Compound & Symmetry & System & Method & Remark & Result \\
\hline
WFeC & No. 62 & (201) surface plane & an ML model of the study of adsorption in HSE06+D4 (starting from r²SCAN+rVV10's structures) & - & adsorption energy ΔE_S calculated with HSE06+D4 -2.62 eV \\
Pb2MnSc2Se6 & No. 12 & - & ML-DFT-r2SCAN & - & hole effective mass mp* 0.55 m_0 \\
scandium molybdate & No. 167 & H interstitial & an ML model of the study of a defect (r²SCAN, against HSE06's band edges) & further charges may be stable & defect formation energy E_f (EF at midgap, most favorable chemical potentials) 0.05 eV \\
Tl7Pb4SnI16 & No. 6 & - & ML-HSEsol & - & predicted electronic band gap 1.98 eV \\
glassy Ge34Sb9Se57 & - & - & ML-r²SCAN with HSE06's shift & a learned potential made the glass; this method failed a lab check & predicted E_Tauc 1.31 eV \\
Ca3La8CdSe16 & No. 227 & - & ML-DFT-r2SCAN & - & high-frequency dielectric constant ε∞ (r2SCAN) 5.41 \\
glassy Zr0.54Y0.24Hf0.15Si0.07O1.88 & - & - & ML-r²SCAN with HSE06's shift & a learned potential made the glass; this method failed a lab check & predicted E_Tauc 5.26 eV \\
Ag(111) on B-ended TaB2(0001) (aluminium diboride structure) & - & - & ML-r²SCAN+rVV10 & this method failed a lab check & work of separation W_sep 2.19 J m-2 \\
Rb2CsZn3H9 & P1 & - & ML-DFT-r2SCAN & - & predicted electronic band gap 4.06 eV \\
SrC2(P2O7)2 & No. 2 & - & ML-r²SCAN+U & - & conduction-band effective mass 3.0 m_0 \\
LiNb3Hg2Te2Pd7 & Immm & (121) surface & ML-RPBE & - & ΔE_O (RPBE) -0.87 eV \\
glassy Mg0.83Ta0.12Al0.05O1.205 & - & - & ML-r²SCAN+rVV10 & a learned potential made the glass & material density 4.12 g/cc \\